Task: estimate the ML-HSE06 + spin-orbit coupling result for Al0.6875In0.3125P/AlP0.1875As0.8125, strained to GaP (001) (remark: this method failed a lab check).
Answer: electron barrier from the first layer into the second -0.04 eV

Q: What does ML-r²SCAN give for KLaSi [P-1]?
A: The bulk modulus is 20.5 GPa.

Q: What does ML-r²SCAN give for NaSr2YF10 [No. 4] (remark: without LO-TO splitting)?
A: The highest zone-center phonon is 479 cm⁻¹.

Task: estimate the ML-HSE06 + spin-orbit coupling result for Al0.625In0.375N/ZnO, strained to Al0.1875Ga0.8125N (0001) (remark: this method failed a lab check).
Answer: electron barrier from the first layer into the second 0.02 eV